Surrogate-model predictions

We ran estimated HSE06 on phosphorus replacing a silicon atom paired with a copper interstitial in diamond cubic Si (Fd-3m) (remark: shallow levels aren't counted) and found that its thermodynamic charge transition level (+2/+1) from the valence band is 0.53 eV. We ran ML-predicted HSE06 on a complex of the Sb-on-Mo substitution and P at a site normally held by S at nearest-neighbour separation in bulk 2H-MoS2 and found that its fixed-charge binding energy (q = -1) is -0.01 eV. We ran ML-predicted HSE06 on a nearest-neighbor pair of a Zr vacancy and a Re_Zr substitution in monoclinic ZrO2 and found that its binding energy (Fermi level at mid-gap) is 2.62 eV. We ran estimated HSE06 on Fe in place of one Ga atom next to substitutional Ti on the Ga sublattice in wurtzite GaN and found that its binding energy in the neutral charge state is 0.82 eV.